# Output of a DFT surrogate for known or invented materials (not first-principles results)

With ML-r2SCAN+rVV10, we obtain for CsRbPrClF6 (space group Pbcm) (at 300 K) a lattice thermal conductivity without isotope scattering of 0.80 W m-1 K-1.

Calculations on Pb2Sb2O7 (space group Ima2) (at 300 K) with ML-r²SCAN yield a lattice thermal conductivity without isotope scattering of 1.53 W m-1 K-1.

Calculations on UCuSnS4 (space group P4/nmm) (at 300 K) with ML-r²SCAN yield a lattice thermal conductivity without isotope scattering of 1.54 W m-1 K-1.

With ML-r²SCAN, we obtain for ScAg2Zn2V3O12 (space group I41/acd) (temperature: 300) a directionally averaged lattice thermal conductivity κl at 300 K for a monoisotopic composition (Peierls–Boltzmann equation, r2SCAN) of 1.48 W m-1 K-1.